Crystal	Functional	Remark	Result
In0.8125Al0.1875As/AlAs0.625Sb0.375 on GaSb(001)	ML-HSE06 + SOC	this method failed a lab check	band offset CBM(AlAs0.625Sb0.375) − CBM(In0.8125Al0.1875As) 0.74 eV
Ge0.875Sn0.125/Si0.46875Ge0.53125 on Ge(110)	ML-HSE06 + SOC	this method failed a lab check	band offset CBM(Si0.46875Ge0.53125) − CBM(Ge0.875Sn0.125) 0.06 eV
ZnS1−xTex (x = 0.875)/ZnxMg1−xSe (x = 0.875) heterojunction on a (001) MgSe0.375Te0.625 substrate	ML-HSE06 + SOC	this method failed a lab check	band offset CBM(Zn0.875Mg0.125Se) − CBM(ZnS0.125Te0.875) -0.59 eV
InP/AlxGa1−xSb (x = 0.375) heterojunction on a (001) GaSb substrate	ML-HSE06 + SOC	this method failed a lab check	band offset CBM(Al0.375Ga0.625Sb) − CBM(InP) 0.80 eV